ML-r2SCAN meta-GGA gives NdCuAl4 (Pmma, No. 51) a shear modulus μ of 53 GPa.
ML-r2SCAN meta-GGA gives Y2Ga6Al (P-3m1, No. 164) a plasma frequency ωp of 4.66 eV.
ML-r2SCAN+rVV10 predicts that AgIn3P2Se2 (P-4m2, No. 115) has an effective mass of electrons of 0.073 m0.
ML-r2SCAN+rVV10 gives single-layer arsenene on a Co (10-10) electrode an unrelaxed work of adhesion of 2.03 J/m^2.